Formula  Space group  Theory  Static relative permittivity
LiVCrP<sub>4</sub>HO<sub>15</sub>  P-1  ML-r2SCAN+U and HSE06  9.1